Surrogate-model predictions for real and hypothetical materials (not calculations).

an ML model of a dielectric-dependent hybrid with spin–orbit coupling run on PbHf0.25Ti0.75O3/KTa0.5Nb0.5O3 heterostructure, pseudomorphic on Ba0.5Pb0.5TiO3(001) (remark: this method failed a lab check) finished: electron barrier from PbHf0.25Ti0.75O3 into KTa0.5Nb0.5O3 = -0.2 eV
an ML model of a dielectric-dependent hybrid with spin–orbit coupling run on Ba0.5Sr0.5TiO3/PbSnO3 heterostructure, pseudomorphic on Ba0.5Ca0.5TiO3(001) (remark: this method failed a lab check) finished: electron barrier from Ba0.5Sr0.5TiO3 into PbSnO3 = 0.2 eV
an ML model of a dielectric-dependent hybrid with spin–orbit coupling run on KTaO3/LaLuO3 on LaScO3(001) (remark: this method failed a lab check) finished: electron barrier from KTaO3 into LaLuO3 = 3.3 eV
an ML model of a dielectric-dependent hybrid with spin–orbit coupling run on PbSnO3/Sr0.5Pb0.5Hf0.25Ti0.75O3 on CaSn0.25Ti0.75O3(001) (remark: this method failed a lab check) finished: electron barrier from PbSnO3 into Sr0.5Pb0.5Hf0.25Ti0.75O3 = -0.1 eV
an ML model of a dielectric-dependent hybrid with spin–orbit coupling run on YLuO3/La0.5Y0.5Al0.25Sc0.75O3 heterostructure, pseudomorphic on SrTiO3(001) (remark: this method failed a lab check) finished: electron barrier from YLuO3 into La0.5Y0.5Al0.25Sc0.75O3 = -0.4 eV
an ML model of a dielectric-dependent hybrid with spin–orbit coupling run on SrHfO3/BaSnO3 heterostructure, pseudomorphic on Sr0.5Pb0.5ZrO3(001) (remark: this method failed a lab check) finished: electron barrier from SrHfO3 into BaSnO3 = -3.4 eV
an ML model of a dielectric-dependent hybrid with spin–orbit coupling run on β-Ga2O3/β-Al1.5Ga0.5O3 heterostructure, pseudomorphic on β-In0.25Ga1.75O3(001) (remark: this method failed a lab check) finished: electron barrier from β-Ga2O3 into β-Al1.5Ga0.5O3 = 1.2 eV
an ML model of a dielectric-dependent hybrid with spin–orbit coupling run on Ba0.5Pb0.5Ti0.75Ge0.25O3/AgSbO3 heterostructure, pseudomorphic on SrTiO3(001) (remark: this method failed a lab check) finished: electron barrier from Ba0.5Pb0.5Ti0.75Ge0.25O3 into AgSbO3 = -2.0 eV
an ML model of a dielectric-dependent hybrid with spin–orbit coupling run on K0.5Na0.5Ta0.75Nb0.25O3/SrSnO3 on PbTiO3(001) (remark: this method failed a lab check) finished: electron barrier from K0.5Na0.5Ta0.75Nb0.25O3 into SrSnO3 = 0.4 eV
an ML model of a dielectric-dependent hybrid with spin–orbit coupling run on LaAl0.75Sc0.25O3/BiIn0.5Y0.5O3 heterostructure, pseudomorphic on KTaO3(001) (remark: this method failed a lab check) finished: electron barrier from LaAl0.75Sc0.25O3 into BiIn0.5Y0.5O3 = -1.3 eV
an ML model of a dielectric-dependent hybrid with spin–orbit coupling run on AgNbO3/KTa0.5Nb0.5O3 heterostructure, pseudomorphic on Sr0.5Ca0.5SnO3(001) (remark: this method failed a lab check) finished: electron barrier from AgNbO3 into KTa0.5Nb0.5O3 = 0.3 eV
an ML model of a dielectric-dependent hybrid with spin–orbit coupling run on PbZr0.25Sn0.75O3/SrHf0.25Sn0.75O3 on YInO3(001) (remark: this method failed a lab check) finished: electron barrier from PbZr0.25Sn0.75O3 into SrHf0.25Sn0.75O3 = 0.8 eV
an ML model of a dielectric-dependent hybrid with spin–orbit coupling run on YGaO3/KTa0.5Sb0.5O3 heterostructure, pseudomorphic on BaHf0.5Sn0.5O3(001) (remark: this method failed a lab check) finished: electron barrier from YGaO3 into KTa0.5Sb0.5O3 = -0.9 eV
an ML model of a dielectric-dependent hybrid with spin–orbit coupling run on SrZr0.25Ge0.75O3/K0.5Ag0.5TaO3 heterostructure, pseudomorphic on Sr0.5Pb0.5Sn0.75Ti0.25O3(001) (remark: this method failed a lab check) finished: electron barrier from SrZr0.25Ge0.75O3 into K0.5Ag0.5TaO3 = -0.7 eV
an ML model of a dielectric-dependent hybrid with spin–orbit coupling run on PbHf0.25Sn0.75O3/BaTi0.25Ge0.75O3 heterostructure, pseudomorphic on Sr0.5Ca0.5Zr0.75Ti0.25O3(001) (remark: this method failed a lab check) finished: electron barrier from PbHf0.25Sn0.75O3 into BaTi0.25Ge0.75O3 = -0.7 eV
an ML model of a dielectric-dependent hybrid with spin–orbit coupling run on LaGa0.5Sc0.5O3/Ba0.5Sr0.5TiO3 heterostructure, pseudomorphic on LaAl0.75Sc0.25O3(001) (remark: this method failed a lab check) finished: electron barrier from LaGa0.5Sc0.5O3 into Ba0.5Sr0.5TiO3 = -3.1 eV